Surrogate-model predictions for materials that may not exist (not simulated directly):

Q: What does ML-r²SCAN with HSE06's shift give for non-crystalline Al$_{0.44}$Ba$_{0.38}$La$_{0.14}$Nb$_{0.04}$O$_{1.35}$ (remark: a learned potential made the glass; this method failed a lab check)?
A: The predicted Tauc bandgap E$_g$ is 5.0 eV.

Task: estimate the ML-DFT (r2SCAN) result for MgZr3Ir4 (P-3m1).
Answer: plasma frequency ω$_p$ 4.5 eV

Q: What does ML-DFT (r2SCAN) give for Mn$_6$N$_5$ (C2/m)?
A: The ħω_p (r²SCAN) is 2.2 eV.

Task: estimate the ML-DFT (r2SCAN) result for Ti9Ga4C6 (P63/mmc).
Answer: shear modulus 123 GPa